{"compound": "SrBiS2F", "space_group": "P4/nmm", "method": "ML-GW (G0W0@r2SCAN)", "predicted band gap [eV]": 1.3}